Machine-learning estimates, not calculations

Q: What does ML-estimated r²SCAN+rVV10 give for ZrN(100) [Fm-3m] deposited on PdHg(101) [P4/mmm]?
A: The work of separation is 2.08 J/m².